| compound | space group | case | theory | remark | result |
|---|---|---|---|---|---|
| a-Y0.6Hf0.4O1.7/4H-SiC stack | - | - | ML-r2SCAN with hybrid band edges | a learned potential made the glass; this method failed a lab check | CBO (Y0.6Hf0.4O1.7 relative to 4H-SiC) 0.36 eV |
| tetragonal CoNi2OsRhPt4 | No. 107 | - | ML-r2SCAN | - | bulk modulus K 259 GPa |
| amorphous Ge21P7Se43Te29 | - | - | ML-r2SCAN | a learned potential made the glass | low-frequency dielectric constant 13.0 |
| orthorhombic cerium manganese silicide (CeMnSi2) | No. 63 | silicon–cerium anti-site defect pair, charge: 0 | ML-r2SCAN | - | total energy change on exchanging the positions of two nearby atoms 4.27 eV |